# Predictions of a model fitted to DFT for possibly hypothetical materials

| Compound | System | Method | Workfunction [eV] |
|---|---|---|---|
| zincblende HgTe | (1 1 1) surface plane | ML-r2SCAN | 5.0 |